a-Co-Ti-B (25 at.% Ti and 11 at.% B, balance Co)
functional: ML-r2SCAN meta-GGA
remark: a learned potential made the glass
gravimetric density: 7.40 g/cm^3

amorphous Co80B16Zn4 oxide
functional: ML-r2SCAN+rVV10
remark: a learned potential made the glass
gravimetric density: 5.03 g/cm^3

non-crystalline HfON (40.9 at.% Hf, 13.6 at.% O and 45.5 at.% N)
functional: ML-r2SCAN+rVV10
remark: a learned potential made the glass
gravimetric density: 10.36 g/cm^3

non-crystalline lead silicon oxide (Pb0.56Si0.44O1.44)
functional: ML-r2SCAN+rVV10
remark: a learned potential made the glass
gravimetric density: 6.14 g/cm^3

amorphous B54Fe29Sr17 oxide
functional: ML-r2SCAN+rVV10
remark: a learned potential made the glass
gravimetric density: 3.44 g/cm^3

non-crystalline bismuth silicon titanium calcium oxide (Bi0.45Si0.37Ti0.15Ca0.03O1.745)
functional: ML-r2SCAN+rVV10
remark: a learned potential made the glass
gravimetric density: 5.81 g/cm^3

non-crystalline zinc germanium tin indium oxide (Zn0.48Ge0.39Sn0.1In0.03O1.505)
functional: ML-r2SCAN+rVV10
remark: a learned potential made the glass
gravimetric density: 5.24 g/cm^3

amorphous Si73Al18P5Mg4 oxide
functional: ML-r2SCAN+rVV10
remark: a learned potential made the glass
gravimetric density: 2.32 g/cm^3

non-crystalline titanium zirconium aluminum lanthanum oxide (Ti0.33Zr0.32Al0.21La0.14O1.825)
functional: ML-r2SCAN+rVV10
remark: a learned potential made the glass
gravimetric density: 4.75 g/cm^3

non-crystalline tellurium magnesium oxide (Te0.73Mg0.27O1.73)
functional: ML-r2SCAN+rVV10
remark: a learned potential made the glass
gravimetric density: 5.13 g/cm^3

amorphous Ag87Si13 oxide
functional: ML-r2SCAN+rVV10
remark: a learned potential made the glass
gravimetric density: 6.99 g/cm^3

amorphous Al47Si39Ni14 oxynitride with 28% N
functional: ML-r2SCAN+rVV10
remark: a learned potential made the glass
gravimetric density: 3.15 g/cm^3

non-crystalline bismuth zirconium oxide (Bi0.89Zr0.11O1.555)
functional: ML-r2SCAN+rVV10
remark: a learned potential made the glass
gravimetric density: 8.04 g/cm^3

amorphous Zn66Si34 oxide
functional: ML-r2SCAN+rVV10
remark: a learned potential made the glass
gravimetric density: 4.21 g/cm^3

amorphous B64W31Ir5
functional: ML-r2SCAN meta-GGA
remark: a learned potential made the glass
gravimetric density: 12.44 g/cm^3

non-crystalline phosphorus zinc indium oxide (P0.41Zn0.4In0.19O1.71)
functional: ML-r2SCAN+rVV10
remark: a learned potential made the glass
gravimetric density: 4.36 g/cm^3

non-crystalline silicon boron germanium oxide (Si0.67B0.17Ge0.16O1.915)
functional: ML-r2SCAN+rVV10
remark: a learned potential made the glass
gravimetric density: 2.41 g/cm^3

non-crystalline silicon lanthanum aluminum phosphorus oxide (Si0.5La0.21Al0.18P0.11O1.86)
functional: ML-r2SCAN+rVV10
remark: a learned potential made the glass
gravimetric density: 3.38 g/cm^3

non-crystalline niobium hafnium titanium oxide (Nb0.42Hf0.4Ti0.18O2.21)
functional: ML-r2SCAN+rVV10
remark: a learned potential made the glass
gravimetric density: 6.17 g/cm^3

non-crystalline tungsten hafnium germanium oxide (W0.59Hf0.24Ge0.17O2.59)
functional: ML-r2SCAN+rVV10
remark: a learned potential made the glass
gravimetric density: 5.72 g/cm^3

non-crystalline ScTaON (22.7 at.% Sc, 13.3 at.% Ta, 56.9 at.% O and 7 at.% N)
functional: ML-r2SCAN+rVV10
remark: a learned potential made the glass
gravimetric density: 5.98 g/cm^3

amorphous Si83Re17 oxynitride with 20% N
functional: ML-r2SCAN+rVV10
remark: a learned potential made the glass
gravimetric density: 3.42 g/cm^3

amorphous Bi0.93Zr0.07OxNy (N/(N+O) = 0.35)
functional: ML-r2SCAN+rVV10
remark: a learned potential made the glass
gravimetric density: 7.89 g/cm^3

non-crystalline phosphorus silicon oxide (P0.85Si0.15O2.425)
functional: ML-r2SCAN+rVV10
remark: a learned potential made the glass
gravimetric density: 2.52 g/cm^3